Properties predicted by machine learning for possibly hypothetical materials

Fe2AuC in P63/mmc by ML-r2SCAN => ρλ product along the best axis 15.1 ×10⁻¹⁶ Ω m²
SrAu₂BiSb in P4/nmm by ML-r²SCAN+rVV10 => ρλ product along the best axis 18.9 ×10⁻¹⁶ Ω m²
AuMg₇ in P6̄m2 by ML-r2SCAN => ρλ product along the best axis 13.4 ×10⁻¹⁶ Ω m²
Y2Rh2Pt3 in C2/m by ML-r2SCAN => ρλ product along the best axis 13.6 ×10⁻¹⁶ Ω m²
LaPtAu in P4/nmm by ML-r2SCAN => ρλ product along the best axis 19.3 ×10⁻¹⁶ Ω m²
LaScNi₂Sn₂ in P3̄m1 by ML-r2SCAN => ρλ product along the best axis 17.0 ×10⁻¹⁶ Ω m²
Ba2AgZn3 in P4/mmm by ML-r2SCAN => ρλ product along the best axis 12.6 ×10⁻¹⁶ Ω m²
NdCu₂P₂ in I4/mmm by ML-r2SCAN => ρλ product along the best axis 13.6 ×10⁻¹⁶ Ω m²
NbNiSn in Pnma by ML-r2SCAN => ρλ product along the best axis 16.6 ×10⁻¹⁶ Ω m²
La₂Rh₂Zn in C2/m by ML-r2SCAN => ρλ product along the best axis 17.9 ×10⁻¹⁶ Ω m²
Ba₆In₄Ga₈Ge₃Pt₉ in P4̄m2 by ML-r2SCAN => ρλ product along the best axis 14.5 ×10⁻¹⁶ Ω m²
YbHf₆Se₈ in R3̄ by ML-r2SCAN => ρλ product along the best axis 32.2 ×10⁻¹⁶ Ω m²
La₆Zn₄FeCoSi₄ in Pmm2 by ML-r2SCAN => ρλ product along the best axis 30.3 ×10⁻¹⁶ Ω m²
TiCrPt in Amm2 by ML-r2SCAN => ρλ product along the best axis 13.7 ×10⁻¹⁶ Ω m²
CaLaHo₂S₄ in P2/m by ML-r2SCAN => ρλ product along the best axis 15.2 ×10⁻¹⁶ Ω m²
La₃NiPdAuZn₃ in P6̄ by ML-r2SCAN => ρλ product along the best axis 12.0 ×10⁻¹⁶ Ω m²
ScRh2Zn in P4/mmm by ML-r2SCAN => ρλ product along the best axis 11.4 ×10⁻¹⁶ Ω m²
Zr2Cu2Ga in P4/mbm by ML-r2SCAN => ρλ product along the best axis 11.1 ×10⁻¹⁶ Ω m²
Cr₂Rh₃Ir₄ in C2/m by ML-r2SCAN => ρλ product along the best axis 9.2 ×10⁻¹⁶ Ω m²
CaPt₂As₂ in P4/nmm by ML-r2SCAN => ρλ product along the best axis 12.8 ×10⁻¹⁶ Ω m²
ZrMnNbPd7 in P2/m by ML-r2SCAN => ρλ product along the best axis 17.7 ×10⁻¹⁶ Ω m²
Dy₃Pt₂Ga₉ in Immm by ML-r2SCAN => ρλ product along the best axis 17.6 ×10⁻¹⁶ Ω m²
Al5GaFe2Pt2 in P3m1 by ML-r2SCAN => ρλ product along the best axis 18.1 ×10⁻¹⁶ Ω m²
Sr₂Pd₅Zn₅ in Pmmm by ML-r2SCAN => ρλ product along the best axis 10.0 ×10⁻¹⁶ Ω m²